ML-DFT-HSE06 gives Ge_O in monoclinic KC3O4N3 (C2/m) (remark: further charges may be stable) a transition level above valence band (+1/0) of 0.60 eV.